Surrogate-model predictions

beta-Si3N4 in P63/m, Li on Si's site next to P on Si's site
functional: ML-estimated HSE06 hybrid DFT
association energy (energy released on pairing) for neutral pair from neutral constituents: 5.1 eV